Estimates for ideal, clean interfaces

[ML-predicted r²SCAN+rVV10] Pm-3n Mo3Ga (111)/P-3m1 TiS2 (0001) (remark: this method failed a lab check: work of separation): W_sep = 2.58 J m⁻²
[ML-predicted r²SCAN+rVV10] Fm-3m Co2FeSi(110) on F-43m CuCl(110) (remark: this method failed a lab check: work of separation): W_sep = 1.58 J m⁻²
[ML-predicted r²SCAN+rVV10] Pm-3m TiIr3(110) on P-31m Ta2N(10-10): W_sep = 4.92 J m⁻²
[ML-predicted r²SCAN+rVV10] Im-3m Cs (100)/Fm-3m ThN (111): W_sep = 0.86 J m⁻²